Estimates for ideal, clean interfaces

Compound & Theory & Remark & Ideal work of separation [J/m^2] \\
\hline
Pm-3m RbCaF3(100) on P-3m1 CaO2H2(0001) & surrogate r2SCAN+rVV10 & - & 0.54 \\
Nb(111) on top of Ir(100) & surrogate r2SCAN+rVV10 & - & 5.64 \\
NbIr$_{3}$(110) on top of CuInS$_{2}$(110) & surrogate r2SCAN+rVV10 & this method failed a lab check: work of separation & 2.84 \\
Fm-3m YB12(111) on Pm-3m TmIn3(110) & surrogate r2SCAN+rVV10 & - & 2.69 \\
LaZn(110) on top of ZrSi$_{2}$(021) & surrogate r2SCAN+rVV10 & - & 2.6 \\
Zr$_{5}$Si$_{3}$(10$\bar{1}$0) on top of cubic PbTiO$_{3}$(110) & surrogate r2SCAN+rVV10 & this method failed a lab check: work of separation & 3.2 \\
Na$_{3}$P(10$\bar{1}$0) on top of AlF$_{3}$(0001) & surrogate r2SCAN+rVV10 & - & 0.79 \\
CoAl(110) on top of AlP(110) & surrogate r2SCAN+rVV10 & this method failed a lab check: work of separation & 2.17 \\
HoTl(100) on top of LaPb$_{3}$(100) & surrogate r2SCAN+rVV10 & - & 2.02 \\
V$_{6}$C$_{5}$(0001) on top of Bi$_{4}$Te$_{3}$(10$\bar{1}$4) & surrogate r2SCAN+rVV10 & this method failed a lab check: work of separation & 1.78 \\
MgPd(110) on top of GeS(100) & surrogate r2SCAN+rVV10 & this method failed a lab check: work of separation & 1.26 \\
LaCu$_{2}$(10$\bar{1}$1) on top of NbAs(103) & surrogate r2SCAN+rVV10 & - & 2.23 \\
I41/amd Mo2N(001) on Pm-3m CsCl(100) & surrogate r2SCAN+rVV10 & this method failed a lab check: work of separation & 0.66 \\
RbLaS2(0001) [R-3m] grown on NiTiO3(0001) [R-3] & surrogate r2SCAN+rVV10 & - & 0.77 \\
Zr$_{2}$Ni(101) on top of Cu(100) & surrogate r2SCAN+rVV10 & - & 3.46 \\
Pr(0001) on top of monoclinic MoO$_{2}$(100) & surrogate r2SCAN+rVV10 & - & 2.78 \\